Surrogate-model predictions

fcc Ni(100) on a rhombohedral InF3(10-14) substrate was studied in ML-predicted r²SCAN+rVV10 (remark: this method failed a lab check: work of separation), where its separation work equals 1.7 J/m^2. cubic ThN(100) on a tetragonal Ga2AsP(001) [zincblende (100)] substrate was studied in ML-predicted r²SCAN+rVV10 (remark: this method failed a lab check: work of separation), where its separation work equals 1.9 J/m^2. B2 HoRh(100) on a cubic ScAl3(100) substrate was studied in ML-predicted r²SCAN+rVV10, where its separation work equals 4.1 J/m^2. Within ML-predicted r²SCAN+rVV10, Fm-3m HfC(100) on R-3m KSmS2(10-11) (remark: this method failed a lab check: work of separation) is found to have a separation work of 0.5 J/m^2. Within ML-predicted r²SCAN+rVV10, hexagonal Sr(0001) on an orthorhombic PtSi(101) substrate is found to have a separation work of 2.6 J/m^2. Within ML-predicted r²SCAN+rVV10, tetragonal Sn(110) on a tetragonal Cu2ZnSiTe4(110) substrate (remark: this method failed a lab check: work of separation) is found to have a separation work of 0.7 J/m^2. fcc Pt(111) on a tetragonal FePt(001) substrate was studied in ML-predicted r²SCAN+rVV10, where its separation work equals 5.1 J/m^2. Within ML-predicted r²SCAN+rVV10, D03 LaMg3(111) on a hexagonal TaB2(0001) substrate is found to have a separation work of 3.7 J/m^2. Within ML-predicted r²SCAN+rVV10, bcc V(110) on a cubic Mo3Ga(110) substrate is found to have a separation work of 5.4 J/m^2. Within ML-predicted r²SCAN+rVV10, α-Pt2Si(100) on a cubic GaAs(100) substrate (remark: this method failed a lab check: work of separation) is found to have a separation work of 1.7 J/m^2. Within ML-predicted r²SCAN+rVV10, cubic AcH2(110) on an orthorhombic PtGe2(110) substrate is found to have a separation work of 1.7 J/m^2. Within ML-predicted r²SCAN+rVV10, tetragonal W5Si3(100) on a HfO2(001) (Pbca) substrate (remark: this method failed a lab check: work of separation) is found to have a separation work of 1.7 J/m^2. cubic ZrMo2(111) on an orthorhombic AuSn4(010) substrate was studied in ML-predicted r²SCAN+rVV10, where its separation work equals 3.5 J/m^2. P-3m1 Ti2O(01-11) on Pm-3m ZrIr3(100) was studied in ML-predicted r²SCAN+rVV10, where its separation work equals 5.3 J/m^2. tetragonal Hf2Ge(211) on an orthorhombic GeF2(011) substrate was studied in ML-predicted r²SCAN+rVV10 (remark: this method failed a lab check: work of separation), where its separation work equals 1.8 J/m^2. cubic PrB6(111) on a fcc Co(111) substrate was studied in ML-predicted r²SCAN+rVV10, where its separation work equals 3 J/m^2. tetragonal MnGa(001) on a trigonal Co2AlSi2(11-20) substrate was studied in ML-predicted r²SCAN+rVV10, where its separation work equals 3.5 J/m^2. Within ML-predicted r²SCAN+rVV10, rock-salt KI(110) on a pyrochlore Lu2Sn2O7(110) substrate is found to have a separation work of 0.5 J/m^2. Within ML-predicted r²SCAN+rVV10, Fm-3m Ir(100) on Fm-3m Mg2Sn(110) (remark: this method failed a lab check: work of separation) is found to have a separation work of 3.7 J/m^2. Within ML-predicted r²SCAN+rVV10, P63/mmc V2AlC(0001) on R-3m Ca2AsI(10-11) (remark: this method failed a lab check: work of separation) is found to have a separation work of 1.4 J/m^2. Within ML-predicted r²SCAN+rVV10, hexagonal Pt2Si3(0001) on a cubic VH2(111) substrate is found to have a separation work of 2.1 J/m^2. TiSi2(111) (Fddd) on a tetragonal Cu2HgSiTe4(103) substrate was studied in ML-predicted r²SCAN+rVV10 (remark: this method failed a lab check: work of separation), where its separation work equals 1.2 J/m^2. Within ML-predicted r²SCAN+rVV10, Fd-3m LaNi2(100) on Imm2 Cu2SnTe3(010) is found to have a separation work of 2.4 J/m^2. Within ML-predicted r²SCAN+rVV10, rock-salt InTe(111) on a bcc K(111) substrate is found to have a separation work of 1.2 J/m^2.